Estimates, from a fitted model

Columns: ML-estimated electrical resistivity [μΩ cm]; ML-estimated heat of formation [eV/at.]; ML-estimated melting point [K]; ML-estimated coefficient of thermal conductivity [W/(cm K)]
LiBi2: 28.8 -0.26 690 0.27
Bi(NiSe)2: 69 -0.31 1100 0.12
InMo6Te8: 308 -0.29 1200 0.017
YRh3: 34.4 -0.52 1900 0.24
Y6Pb23: 37.6 -0.36 950 0.20
K0.03Na0.97: 6.9 0.01 360 1.1
YIn5Cd (P4/mmm, #123): 19.3 -0.32 900 0.39
DyCo2P2: 41.0 -1.01 1900 0.24
Ce11Al9Si4 (Cmmm, #65): 144 -0.63 1500 0.032
Li3Sn (Pm-3m): 36.7 -0.40 1100 0.23
B2Pd: 30.2 -0.13 1600 0.45
YbMn4Ga8: 100 -0.29 1200 0.10
PtNiO2: 9.3 -0.89 1800 0.74
Mo0.01W0.99: 5.9 -0.02 3600 1.4
W3Mg2N: 77 -0.19 2000 0.15
Ti3Pd2: 43.2 -0.44 1600 0.20